ML estimates for possibly hypothetical materials

ML-r²SCAN+rVV10 predicts that I4/mmm In (001) grown on P21/m Nb2Se3 (10-1) (remark: this method failed a lab check) has an ideal work of separation (W_sep) of 0.59 J/m².
ML-r²SCAN+rVV10 predicts that WSSe in bilayer form (remark: this method failed a lab check) has a work of adhesion (Wad) of 0.353 J/m².
ML-hybrid DFT (HSE06) predicts that C16H19CrP2 [P-1, triclinic] has an estimated energy gap of 3.20 eV.
ML-r²SCAN and r²SCAN+rVV10 gives CdSiAg2TeS3 [C2/c, monoclinic] a static εr of 10.3.
ML-r²SCAN+D3 gives amorphous Ga17Si5Se78 (remark: a learned potential made the glass) a ΔEf of -0.24 eV per atom.
ML-DFT (r2SCAN) gives Li in Al at 900 K a ΔG_seg (bulk → GB) of -0.20 eV.
ML-DFT (r2SCAN) gives melt-quenched amorphous Si-Mg-Sc-O (cation ratio Si:Mg:Sc = 66:18:16) (remark: a learned potential made the glass) a ΔEf of -3.03 eV per atom.
ML-HSE06+SOC gives the InxGa1−xAs (x = 0.9375)/In0.0625Al0.6875Ga0.25Sb heterojunction, strained to In0.625Al0.375As (001) (remark: this method failed a lab check) a ΔEv (In0.9375Ga0.0625As relative to In0.0625Al0.6875Ga0.25Sb) of -0.47 eV.
ML-r²SCAN+rVV10 predicts that melt-quenched amorphous La-Ti-Hf-Zr-O (cation ratio La:Ti:Hf:Zr = 51:21:18:10) (remark: a learned potential made the glass) has an energy of formation of -3.70 eV per atom.
ML-DFT (r2SCAN) gives Mn2Pd8Rh [C2/m] an estimated energy gap of 0.00 eV.
ML-hybrid DFT (HSE06) gives an oxygen vacancy defect in ordered K0.5Rb0.5PaGeO5 [C2/c, monoclinic] (remark: further charges may be stable) a (+/0) level relative to the valence band maximum of 2.80 eV.
ML-DFT (r2SCAN) predicts that SnBi2Si2O8 [C2/c, monoclinic] has a K0 of 57 GPa.
ML-r²SCAN+rVV10 with HSE06 band edges predicts that interstitial N in ThNBr [P4/nmm] (in the growth that favours it most) (remark: further charges may be stable) has a midgap formation energy of 3.79 eV.
ML-RPBE predicts that the (03-1) surface of Ac5Y15Bi15Te5S8 [P1] has a RPBE adsorption energy of H of -0.11 eV.
ML-DFT (r2SCAN) gives the (110) Au7In2Zn2MnMg surface [P21/m, monoclinic] a work function φ of 4.44 eV.
an ML model of a dielectric-dependent hybrid+SOC gives the CaSnO3/SrxPb1−xSnO3 (x = 0.5) heterojunction, strained to PbHfO3 (001) (remark: this method failed a lab check) a ΔEc (Sr0.5Pb0.5SnO3 relative to CaSnO3) of -0.06 eV.